Surrogate-model predictions for possibly hypothetical materials (not first-principles results):

When the V-Mo-Ni compound VMoNi (space group No. 129) is calculated with ML-r2SCAN, the bulk modulus of elasticity is 235 GPa.
When Mg2FePt4Si (space group P4/mmm) is calculated with ML-r2SCAN, the bulk modulus of elasticity is 177 GPa.
We ran ML-r2SCAN on BaSc4O7 (barium scandium oxide) (space group No. 15) and found that its bulk modulus of elasticity is 107 GPa.
We ran ML-r2SCAN on RaZnO2 (radium zinc oxide) (space group No. 62) and found that its bulk modulus of elasticity is 74 GPa.
We ran ML-r2SCAN+rVV10 on InMo2AsSeS6 (space group No. 12) and found that its bulk modulus of elasticity is 31 GPa.
When the Ti-Rh-Mg compound Ti5RhMg4 (space group No. 107) is calculated with ML-r2SCAN, the bulk modulus of elasticity is 81 GPa.
We ran ML-r2SCAN+rVV10 on Y3SiSb (space group No. 119) and found that its bulk modulus of elasticity is 69 GPa.
We ran ML-r2SCAN on Zr3Tl4MoO16 (zirconium thallium molybdenum oxide) (space group No. 2) and found that its bulk modulus of elasticity is 131 GPa.